Q: What does ML-r²SCAN+rVV10 give for the (010) surface of RbAsSe2 (space group C2/c)?
A: The E_vac − E_VBM is 4.5 eV.

Task: estimate the ML-DFT-r2SCAN result for the (010) surface of Mg3BeS4 (space group P1).
Answer: E_vac − E_VBM 6.6 eV

Task: estimate the ML-r²SCAN+rVV10 result for a (102)-oriented CaCd2P2 surface (space group #62).
Answer: E_vac − E_VBM 4.0 eV

Task: estimate the ML-DFT-r2SCAN result for a (11-1)-oriented Cs5Ge2TeO6 surface (space group #2).
Answer: E_vac − E_VBM 2.6 eV

Task: estimate the ML-DFT-r2SCAN result for a (100)-oriented normal spinel magnesium indium sulfide surface.
Answer: E_vac − E_VBM 6.3 eV

Task: estimate the ML-DFT-r2SCAN result for a (10-13)-oriented RbNb3W2O14 surface (space group #164).
Answer: E_vac − E_VBM 7.7 eV

Task: estimate the ML-DFT-r2SCAN result for a (010)-oriented YAl4C3N surface (space group #12).
Answer: E_vac − E_VBM 4.0 eV

Q: What does ML-r²SCAN+rVV10 give for a (111)-oriented SiAg4Hg2GeS8 surface (space group #15)?
A: The E_vac − E_VBM is 5.6 eV.